ML-r2SCAN gives La4InB3Ru4 [No. 197] a formation energy of -0.47 eV/atom.

ML-r2SCAN predicts that Ti4PtP3 [No. 166] has a formation energy of -1.23 eV/atom.

ML-r2SCAN predicts that In3Rh4W [No. 123] has a shear modulus of 73 GPa.

ML-HSE06, on the structure from r²SCAN+rVV10 predicts that Pd3Sm2S7O3 [No. 1] has an electronic permittivity in HSE06 of 8.1.